Estimates, from a fitted model

Actually the ML-estimated elastic constant C12 of RbMgH3 is 36.0 GPa.